Estimated by a model fitted to DFT

Q: What does estimated r2SCAN+rVV10 give for NbB2(11-20) (P6/mmm) covered by Pt2Ge3(201) (Pnma)?
A: The work per unit area to separate the interface into two free surfaces is 2.79 J m⁻².

Task: estimate the estimated r2SCAN+rVV10 result for Cmmm Nb5B6(010) on P21/c HfO2(11-1) (remark: this method failed a lab check: work of separation).
Answer: work per unit area to separate the interface into two free surfaces 2.35 J m⁻²

Q: What does estimated r2SCAN+rVV10 give for Cu2ZnSnSe4(100) (I-4) covered by K2HgO2(001) (I4/mmm)?
A: The work per unit area to separate the interface into two free surfaces is 0.28 J m⁻².

Task: estimate the estimated r2SCAN+rVV10 result for R-3m Ti5Al2C3(0001) on P6/mmm VB2(10-11).
Answer: work per unit area to separate the interface into two free surfaces 4.72 J m⁻²

Q: What does estimated r2SCAN+rVV10 give for ZrN(100) (Fm-3m) covered by HfB2(0001) (P6/mmm)?
A: The work per unit area to separate the interface into two free surfaces is 3.19 J m⁻².

Task: estimate the estimated r2SCAN+rVV10 result for Rb2HgO2(001) (I4/mmm) covered by Zr2Si(211) (I4/mcm) (remark: this method failed a lab check: work of separation).
Answer: work per unit area to separate the interface into two free surfaces 0.33 J m⁻²

Task: estimate the estimated r2SCAN+rVV10 result for K2UO4(001) (I4/mmm) covered by BaF2(111) (Fm-3m).
Answer: work per unit area to separate the interface into two free surfaces 0.26 J m⁻²

Q: What does estimated r2SCAN+rVV10 give for CaSnO3(001) (Pnma) covered by LaRh(001) (Cmcm) (remark: this method failed a lab check: work of separation)?
A: The work per unit area to separate the interface into two free surfaces is 2.28 J m⁻².

Q: What does estimated r2SCAN+rVV10 give for Pmmn Cu3Ge(100) on Pnma Co2Si(001)?
A: The work per unit area to separate the interface into two free surfaces is 2.97 J m⁻².

Q: What does estimated r2SCAN+rVV10 give for GaSb(111)A (F-43m) covered by PdAs2(111) (Pa-3) (remark: this method failed a lab check: work of separation)?
A: The work per unit area to separate the interface into two free surfaces is 1.47 J m⁻².

Q: What does estimated r2SCAN+rVV10 give for Fd-3m LuRh2(100) on Fm-3m MgS(100) (remark: this method failed a lab check: work of separation)?
A: The work per unit area to separate the interface into two free surfaces is 1.5 J m⁻².

Task: estimate the estimated r2SCAN+rVV10 result for ScGe(010) (Cmcm) covered by Ir2Si(010) (Pnma).
Answer: work per unit area to separate the interface into two free surfaces 3.2 J m⁻²

Task: estimate the estimated r2SCAN+rVV10 result for RuO2(101) (P4_2/mnm) covered by CoPt(001) (P4/mmm).
Answer: work per unit area to separate the interface into two free surfaces 3.38 J m⁻²

Q: What does estimated r2SCAN+rVV10 give for Pm-3m ScAl3(110) on I-42m V3S(110)?
A: The work per unit area to separate the interface into two free surfaces is 2.52 J m⁻².

Task: estimate the estimated r2SCAN+rVV10 result for K(111) (Im-3m) covered by ScNi2(111) (Fd-3m).
Answer: work per unit area to separate the interface into two free surfaces 1.11 J m⁻²

Task: estimate the estimated r2SCAN+rVV10 result for BaSe(100) (Fm-3m) covered by LaMg(110) (Pm-3m) (remark: this method failed a lab check: work of separation).
Answer: work per unit area to separate the interface into two free surfaces 0.63 J m⁻²

Task: estimate the estimated r2SCAN+rVV10 result for Pmmn Cu3Sn(001) on I4/mmm Pt2Si(100).
Answer: work per unit area to separate the interface into two free surfaces 2.36 J m⁻²

Q: What does estimated r2SCAN+rVV10 give for Os(0001)/HfSi(210) (remark: this method has passed no lab check, and failed one on pairs that react)?
A: The reversible work per unit area to separate the interface into two free surfaces is 4.63 J m⁻².

Task: estimate the estimated r2SCAN+rVV10 result for ScGe(111) (Cmcm) covered by TaRu(101) (P4/mmm).
Answer: work per unit area to separate the interface into two free surfaces 3.19 J m⁻²

Q: What does estimated r2SCAN+rVV10 give for NdPt2(110) (Fd-3m) covered by Zr5Te4(100) (I4/m)?
A: The work per unit area to separate the interface into two free surfaces is 1.68 J m⁻².

Task: estimate the estimated r2SCAN+rVV10 result for PtTe(0001) (R-3m) covered by Nb(110) (Im-3m).
Answer: work per unit area to separate the interface into two free surfaces 2.3 J m⁻²

Q: What does estimated r2SCAN+rVV10 give for VN(100) (Fm-3m) covered by TaSb2(001) (C2/m)?
A: The work per unit area to separate the interface into two free surfaces is 2.24 J m⁻².

Task: estimate the estimated r2SCAN+rVV10 result for Pm-3m Ti3AlC(111) on P63mc InN(10-10) (remark: this method failed a lab check: work of separation).
Answer: work per unit area to separate the interface into two free surfaces 3.77 J m⁻²

Task: estimate the estimated r2SCAN+rVV10 result for Ti(10-10) (P6_3/mmc) covered by TiSi2(111) (Fddd).
Answer: work per unit area to separate the interface into two free surfaces 4.05 J m⁻²